{"compound": "a-Si–N–O–H (59 at.% Si, 6 at.% N, 7 at.% O and 28 at.% H, 1.809 g/cm3)", "method": "ML-r2SCAN+rVV10", "remark": "a learned potential made the glass", "tensile modulus [GPa]": 51.3}
{"compound": "indium phosphide/Al0.25Ga0.75As0.5625Sb0.4375 interface (substrate: GaAs(110))", "method": "ML-HSE06+SOC", "remark": "this method failed a lab check", "VBO (InP relative to Al0.25Ga0.75As0.5625Sb0.4375) [eV]": -0.72}
{"compound": "ordered CrNb0.5Ta1.5P3O12", "space_group": "No. 1", "method": "ML-r2SCAN+U", "hole effective mass [m0]": 21.4}
{"compound": "radium scandium tungsten oxide Ra6Sc2W3O18", "space_group": "No. 166", "method": "ML-r²SCAN", "static dielectric constant": 31.6}
{"compound": "a-Al0.54Si0.26Sc0.17Y0.03Ox", "method": "ML-r²SCAN", "remark": "a learned potential made the glass", "estimated electronic gap counting tail states [eV]": 4.33}
{"compound": "Ag2BeSnSe4", "space_group": "I-4", "system": "Se vacancy, in the growth that favours it most", "method": "ML-r2SCAN with HSE06 band edges", "remark": "further charges may be stable", "defect formation energy with EF halfway between the VBM and CBM [eV]": 1.29}
{"compound": "magnesium chromium hydride Mg2CrH8", "space_group": "No. 121", "method": "ML-r²SCAN", "E_form [eV per atom]": -0.14}
{"compound": "CuZnPS4", "space_group": "No. 82", "method": "ML-r²SCAN", "G-modulus [GPa]": 26.4}